Rough figures, taken from calculations and perturbed at random

Crystal; Case; Functional; Remark; Result
wurtzite GaN; Si substituting for Ga paired with C on the Ga sublattice at nearest-neighbour distance; approximate HSE06; at or just beyond a band edge in HSE06; ε(+1/0) above the valence band maximum 2.62 eV
4H-SiC; F substituting for C paired with a P atom occupying a Si site; approximate HSE06; -; position of the +1/0 level above the VBM 2.48 eV
ferroelectric orthorhombic HfO2; interstitial O; approximate HSE06; the host may rearrange around O_i(+2); +2/0 level, VBM-referenced 0.52 eV